Properties predicted by machine learning for materials that may not exist:

Formula & Theory & Remark & Electron barrier [eV] \\
\hline
h-BN monolayer on a Cd(0001) electrode & ML-r2SCAN+rVV10 with HSE06 band edges & this method failed a lab check & 2.42 \\
phosphorene monolayer on a Rh(100) electrode & ML-r2SCAN+rVV10 with HSE06 band edges & this method failed a lab check & 0.38 \\